# Properties predicted by machine learning for real and hypothetical materials (not calculations)

Ni3Sb2O8 (Cm); ML-r²SCAN+U; mean electron effective mass 0.35 electron masses